1. CuLuSe₃Zn (R3m, rhombohedral), Pb on the Cu site: ML-DFT-HSE06 (remark: further charges may be stable) trap level E_t − E_v (0/-) 1.84 eV
2. Be₃MgTe₄ (P4̄3m, cubic), Mn on the Be site: ML-DFT-HSE06 (remark: further charges may be stable) trap level E_t − E_v (0/-) 2.48 eV
3. CdCu₂GeS₂Se₂ (Fmm2, orthorhombic), As on the Se site: ML-r2SCAN with HSE06 band edges (remark: further charges may be stable) trap level E_t − E_v (0/-) 0.51 eV
4. Ba₂NiO₆W (R3̄, rhombohedral), Nb on the W site: ML-r2SCAN with HSE06 band edges (remark: further charges may be stable) trap level E_t − E_v (0/-) 0.80 eV
5. BeCd2Te2Se (Cmc21), Li on Be's site: ML-DFT-HSE06 (remark: further charges may be stable) trap level E_t − E_v (0/-) 0.09 eV
6. MoS₄W (Amm2, orthorhombic), Nb on the W site: ML-r2SCAN+rVV10 with HSE06 band edges (remark: further charges may be stable) trap level E_t − E_v (0/-) 0.07 eV
7. Ba₂BrCl₃ (P4̄m2, tetragonal), K on the Ba site: ML-DFT-HSE06 (remark: further charges may be stable) trap level E_t − E_v (0/-) 0.78 eV
8. S₂TeZn₃ (Cc, monoclinic), C on the S site: ML-DFT-HSE06 (remark: further charges may be stable) trap level E_t − E_v (0/-) 0.47 eV
9. BaHgO₂ (Cmcm, orthorhombic), F on the O site: ML-r2SCAN with HSE06 band edges (remark: further charges may be stable) trap level E_t − E_v (0/-) 2.14 eV
10. Ga2AsP (R3m), Mg on Ga's site: ML-DFT-HSE06 (remark: further charges may be stable) trap level E_t − E_v (0/-) 0.03 eV
11. O₃Sc₂ (Ia3̄, cubic), Zr on the Sc site: ML-PBE0 (remark: further charges may be stable) trap level E_t − E_v (0/-) 5.76 eV
12. Ba₂HfO₄ (I4/mmm, tetragonal), K on the Ba site: ML-DD-RSH-CAM (remark: further charges may be stable) trap level E_t − E_v (0/-) 1.72 eV
13. BiCsLi₂ (Pmmn, orthorhombic), Bi vacancy: ML-r2SCAN with HSE06 band edges (remark: further charges may be stable) trap level E_t − E_v (0/-) 1.26 eV
14. BeS₅Zn₄ (I4̄m2, tetragonal), S interstitial: ML-DFT-HSE06 (remark: further charges may be stable) trap level E_t − E_v (0/-) 2.69 eV
15. Ca₄OSb₂ (I4/mmm, tetragonal), C on the Sb site: ML-r2SCAN+rVV10 with HSE06 band edges (remark: further charges may be stable) trap level E_t − E_v (0/-) 0.45 eV
16. BaAgP (P63/mmc), Ge on P's site: ML-r2SCAN with HSE06 band edges (remark: further charges may be stable) trap level E_t − E_v (0/-) 0.03 eV
17. CrGeS₃SeTl (P2₁/m, monoclinic), P on the Cr site: ML-DFT-HSE06 (remark: further charges may be stable) trap level E_t − E_v (0/-) 1.13 eV
18. Si3Sb4 (P63/m), interstitial Sb: ML-r2SCAN with HSE06 band edges (remark: further charges may be stable) trap level E_t − E_v (0/-) 0.44 eV
19. As₃Be₂PSi₂ (C2, monoclinic), Fe on the P site: ML-r2SCAN with HSE06 band edges (remark: further charges may be stable) trap level E_t − E_v (0/-) 0.81 eV
20. BFMg₂O₃ (Pnma, orthorhombic), Be on the B site: ML-DFT-HSE06 (remark: further charges may be stable) trap level E_t − E_v (0/-) 1.25 eV
21. BaF₇Ta (Pa3̄, cubic), Mo on the Ta site: ML-DFT-HSE06 (remark: further charges may be stable) trap level E_t − E_v (0/-) 5.28 eV
22. BaBi2O6 (P-31m), K on Ba's site: ML-r2SCAN with HSE06 band edges (remark: further charges may be stable) trap level E_t − E_v (0/-) 1.00 eV
23. In₂O₉Sc₄ (P3̄c1, trigonal), Mg on the Sc site: ML-DFT-HSE06 (remark: further charges may be stable) trap level E_t − E_v (0/-) 0.65 eV
24. Ge₂₄N₃₁P (Pmmn, orthorhombic), Ge-on-P antisite defect: ML-r2SCAN with HSE06 band edges (remark: further charges may be stable) trap level E_t − E_v (0/-) 0.55 eV
25. AsGa (F4̄3m, cubic), C on the As site: ML-DD-RSH-CAM (remark: further charges may be stable) trap level E_t − E_v (0/-) 0.02 eV
26. AlSe (P6₃/mmc, hexagonal), Al vacancy: ML-r2SCAN+rVV10 with HSE06 band edges (remark: further charges may be stable) trap level E_t − E_v (0/-) 0.33 eV
27. SrSi7P10 (P1), C on P's site: ML-r2SCAN with HSE06 band edges (remark: further charges may be stable) trap level E_t − E_v (0/-) 0.21 eV
28. AsIn₄P₃ (Amm2, orthorhombic), Si on the P site: ML-DFT-HSE06 (remark: further charges may be stable) trap level E_t − E_v (0/-) 0.06 eV
29. Ba2AlGeN (P21/m), Rb on Ba's site: ML-r2SCAN+rVV10 with HSE06 band edges (remark: further charges may be stable) trap level E_t − E_v (0/-) 0.00 eV
30. Co₃GaO₆ (R3̄, rhombohedral), Mg on the Ga site: ML-DFT-HSE06 (remark: further charges may be stable) trap level E_t − E_v (0/-) 0.45 eV
31. BiSc₇Te₁₂ (C2/m, monoclinic), P on the Te site: ML-DFT-HSE06 (remark: further charges may be stable) trap level E_t − E_v (0/-) 0.00 eV
32. HgKLiTe₂ (I4̄m2, tetragonal), Li vacancy: ML-DFT-HSE06 (remark: further charges may be stable) trap level E_t − E_v (0/-) 0.07 eV